Machine-learning estimates, not calculations

At the estimated DFT-HSE06 level, an aluminum substitutional on indium adjacent to a magnesium substitutional on indium in InP shows a complex binding energy for Fermi level at the valence band maximum (energy released on pairing) of -0.01 eV.

At the ML-estimated DFT-HSE06 level, a chlorine substitutional on oxygen adjacent to a lanthanum substitutional on gallium in beta-Ga₂O₃ shows a complex binding energy for Cl_{O}[+] + La_{Ga}[+] -> (Cl_{O}-La_{Ga})[2+] (energy released on pairing) of -0.2 eV.

At the ML-estimated DFT-HSE06 level, an oxygen substitutional on sulfur adjacent to a silicon substitutional on molybdenum in 2H-MoS₂ (P6₃/mmc, hexagonal) (remark: shallow levels aren't counted) shows a (-/2-) double acceptor level below the conduction band of 0.63 eV.

According to ML-estimated DFT-r2SCAN, boron diffusing interstitially in HfO₂ (P2₁/c, monoclinic) (monoclinic, charge state -1) has a migration barrier of 1.81 eV.

At the ML-predicted DFT-HSE06 level, a tungsten substitutional on gallium adjacent to a sodium interstitial defect in GaN shows a complex binding energy for W_{Ga}[3+] + Naᵢ[+] -> (W_{Ga}-Naᵢ)[4+] (energy released on pairing) of -1.37 eV.

According to ML-DFT-HSE06, a beryllium substitutional on zinc adjacent to a carbon substitutional on zinc in OZn has a complex binding energy for Fermi level at the valence band maximum (energy released on pairing) of 0.33 eV.

According to surrogate DFT-HSE06, Bi on C's site next to P on Si's site in 4H-SiC (P63mc) (remark: shallow levels aren't counted) has a (2+/0) transition level above the valence band of 1.89 eV.

At the ML-DFT-HSE06 level, a gallium-on-arsenic antisite defect adjacent to a niobium substitutional on gallium in AsGa (remark: shallow levels aren't counted) shows a (+/0) donor level above the valence band of 0.1 eV.